1. Ba₁₆GeO₁₇ (P2₁/m, monoclinic), 300 K: ML-r2SCAN+rVV10 κ_L (isotopically pure) 1.14 W/m·K
2. CoAl₅Cr₃O₁₈ (C2/c, monoclinic), temperature: 300: ML-r2SCAN isotopically pure average lattice thermal conductivity at 300 K (r2SCAN, BTE) 9.1 W/m·K
3. Cs3B2P3 (Fdd2), at 300 K: ML-r2SCAN+rVV10 κ_L (isotopically pure) 0.46 W/m·K
4. Sr6BiGa(AlO3)6 (R-3), at 300 K: ML-r2SCAN+U κ_L (isotopically pure) 1.72 W/m·K
5. TiNiO₃ (R3̄, rhombohedral), 300 K: ML-r2SCAN+rVV10 κ_L (isotopically pure) 12.4 W/m·K
6. SrSc₄O₇ (C2/c, monoclinic): ML-r2SCAN isotopically pure average lattice thermal conductivity at 300 K (r2SCAN, BTE) 5.3 W/m·K
7. Cu₃Mn₂GeO₉ (P6₃/mmc, hexagonal), 300 K: ML-r2SCAN+U κ_L (isotopically pure) 15.5 W/m·K
8. LiAlSiO₄ (Pnma, orthorhombic): ML-r2SCAN isotopically pure average lattice thermal conductivity at 300 K (r2SCAN, BTE) 9.5 W/m·K
9. CsLiSO₄ (Pnma, orthorhombic): ML-r2SCAN isotopically pure average lattice thermal conductivity at 300 K (r2SCAN, BTE) 0.80 W/m·K
10. Nd₂Cd₆Se₉ (P3̄1m, trigonal), temperature: 300: ML-r2SCAN+rVV10 isotopically pure average lattice thermal conductivity at 300 K (r2SCAN, BTE) 0.81 W/m·K
11. FrNdSmCuS₄ (P2₁/m, monoclinic), 300 K: ML-r2SCAN+rVV10 κ_L (isotopically pure) 1.87 W/m·K
12. HfMnGaO₄ (Cmm2, orthorhombic): ML-r2SCAN+rVV10 isotopically pure average lattice thermal conductivity at 300 K (r2SCAN, BTE) 6.2 W/m·K
13. EuBr2 (Pnnm): ML-r2SCAN isotopically pure average lattice thermal conductivity at 300 K (r2SCAN, BTE) 0.67 W/m·K
14. CsAl3SnSb2 (P42/mmc), temperature: 300: ML-r2SCAN isotopically pure average lattice thermal conductivity at 300 K (r2SCAN, BTE) 1.91 W/m·K
15. Ca2Ga2Se2O3 (P-3m1), at 300 K: ML-r2SCAN+rVV10 κ_L (isotopically pure) 9.6 W/m·K
16. MgMo₂O₇ (R3̄, rhombohedral), 300 K: ML-r2SCAN κ_L (isotopically pure) 1.31 W/m·K